ML-r2SCAN on a learned potential's paths gives Rh migration by the vacancy mechanism in LaRhAs in P63/mmc (path: the easiest) a diffusion energy barrier of 1.36 eV.

ML-r2SCAN on a learned potential's paths gives V_Tl migration in ScTl3 in #221 (path: the easiest) a diffusion energy barrier of 0.33 eV.

ML-HSE06 on a learned potential's paths predicts that migration of the Br interstitial in Li6NBr3 in #14 (ion charge: 2, path: the easiest) has a diffusion energy barrier of 0.45 eV.

ML-r2SCAN on a learned potential's paths predicts that migration of the Ca interstitial in CaSnO3 in #221 (ion charge: 2, path: the easiest) has a diffusion energy barrier of 0.77 eV.

ML-r2SCAN+rVV10 on a learned potential's paths predicts that migration of the As interstitial in GaAs in #216 (path: the easiest) has a diffusion energy barrier of 0.44 eV.

ML-r2SCAN on a learned potential's paths gives V_B migration in BP in #216 (ion charge: 3, path: the easiest) a diffusion energy barrier of 3.70 eV.

ML-HSE06 on a learned potential's paths predicts that V_Au migration in PbAu2O5 in #74 (ion charge: 1, path: the easiest) has a diffusion energy barrier of 1.59 eV.

ML-HSE06 on a learned potential's paths gives Rh migration by the vacancy mechanism in HgRh2Se4 in Fd-3m (charge: 1, path: the easiest) a diffusion energy barrier of 1.75 eV.